Surrogate-model predictions

Within surrogate r2SCAN+rVV10, cubic Na (100)/tetragonal CdSnAs₂ (110) (remark: this method failed a lab check: work of separation) is found to have a work of separation W_sep of 1.25 J/m^2.
Within surrogate r2SCAN+rVV10, cubic Co₂MnSi (111)/rhombohedral LiRhO₂ (0001) (remark: this method failed a lab check: work of separation) is found to have a work of separation W_sep of 1.45 J/m^2.
cubic BN (100)/monoclinic NdS₂ (100) was studied in surrogate r2SCAN+rVV10, where its work of separation W_sep equals 1.14 J/m^2.
Within surrogate r2SCAN+rVV10, orthorhombic SiSe₂ (010)/orthorhombic SrZrO₃ (010) is found to have a work of separation W_sep of 0.38 J/m^2.
Within surrogate r2SCAN+rVV10, Pm-3m LiTl(110) on I-43d Th3P4(110) (remark: this method failed a lab check: work of separation) is found to have a work of separation W_sep of 1.17 J/m^2.
Within surrogate r2SCAN+rVV10, orthorhombic ZrO₂ (100)/triclinic HfZrO₄ (001) [baddeleyite (001)] is found to have a work of separation W_sep of 3.56 J/m^2.
tetragonal Pt₂Si (101)/trigonal TiSe₂ (0001) was studied in surrogate r2SCAN+rVV10, where its work of separation W_sep equals 0.84 J/m^2.
Within surrogate r2SCAN+rVV10, hexagonal MoP (0001)/monoclinic Pd₅B₂ (100) is found to have a work of separation W_sep of 4.47 J/m^2.
Within surrogate r2SCAN+rVV10, cubic MgAu (111)/tetragonal SnO₂ (110) (remark: this method failed a lab check: work of separation) is found to have a work of separation W_sep of 1.83 J/m^2.
cubic Fe (100)/orthorhombic ZrSi₂ (001) was studied in surrogate r2SCAN+rVV10, where its work of separation W_sep equals 4.29 J/m^2.
hexagonal Tl (0001)/tetragonal Hf₂Si (211) was studied in surrogate r2SCAN+rVV10, where its work of separation W_sep equals 1.77 J/m^2.
Within surrogate r2SCAN+rVV10, hexagonal NdGa₂ (0001)/trigonal SiTe₂ (0001) is found to have a work of separation W_sep of 2.04 J/m^2.
rhombohedral B₁₃C₂ (0001)/tetragonal Sn (100) was studied in surrogate r2SCAN+rVV10, where its work of separation W_sep equals 1.84 J/m^2.
cubic ZrRh₃ (111)/cubic BP (110) was studied in surrogate r2SCAN+rVV10 (remark: this method failed a lab check: work of separation), where its work of separation W_sep equals 3.42 J/m^2.
Within surrogate r2SCAN+rVV10, hexagonal AlB₂ (101̄1)/hexagonal CdSe (0001)A (remark: this method failed a lab check: work of separation) is found to have a work of separation W_sep of 0.67 J/m^2.
hexagonal Si₃N₄ (0001)/trigonal SnS₂ (0001) was studied in surrogate r2SCAN+rVV10, where its work of separation W_sep equals 0.43 J/m^2.
tetragonal FePt (101)/cubic CdTe (110) was studied in surrogate r2SCAN+rVV10 (remark: this method failed a lab check: work of separation), where its work of separation W_sep equals 1.23 J/m^2.
Within surrogate r2SCAN+rVV10, Sc (0001) deposited on ilmenite-structured ZnTiO₃ (101̄4) (remark: this method failed a lab check: a work of adhesion's change between two substrates) is found to have a work of separation W_sep of 3.19 J/m^2.
Within surrogate r2SCAN+rVV10, cubic TiRe (100)/cubic C (100) (remark: this method failed a lab check: work of separation) is found to have a work of separation W_sep of 4.33 J/m^2.
Within surrogate r2SCAN+rVV10, cubic HfMo₂ (111)/tetragonal CdAs₂ (100) (remark: this method failed a lab check: work of separation) is found to have a work of separation W_sep of 3.34 J/m^2.
Li(110) on BaF2(111) (fluorite structure) was studied in surrogate r2SCAN+rVV10 (remark: this method failed a lab check: a work of adhesion's change between two substrates), where its work of separation W_sep equals 0.58 J/m^2.
cubic Nb₃Te (111)/cubic Cr (111) was studied in surrogate r2SCAN+rVV10, where its work of separation W_sep equals 4.18 J/m^2.
orthorhombic NiSb₂ (010)/tetragonal MnPd (110) was studied in surrogate r2SCAN+rVV10, where its work of separation W_sep equals 2.11 J/m^2.
Au (001) deposited on GeO₂ (110) (rutile type) was studied in surrogate r2SCAN+rVV10 (remark: this method failed a lab check: a work of adhesion's change between two substrates), where its work of separation W_sep equals 0.76 J/m^2.